Surrogate-model predictions

Formula & Theory & Remark & W$_{sep}$ [J m-2] \\
\hline
trigonal PtTe$_{2}$(0001)/cubic KZnF$_{3}$(100) & surrogate r²SCAN+rVV10 & this method failed a lab check: work of separation & 0.37 \\